Ag2ZnGeTe4 [#7] by ML-r2SCAN -> static dielectric constant 13.0
Sr4Bi6O19 [#197] by ML-r2SCAN -> static dielectric constant 14.8